Neural-network predictions (not first-principles results):

Gd2YBi6S12Br3 (R3m), (11-20) surface plane / ML-DFT-r2SCAN / directionally averaged tensile surface stress 0.23 N/m
Cu2ZnGaTe4 (I-42m), (110) surface plane / ML-r2SCAN+rVV10 / directionally averaged tensile surface stress 0.32 N/m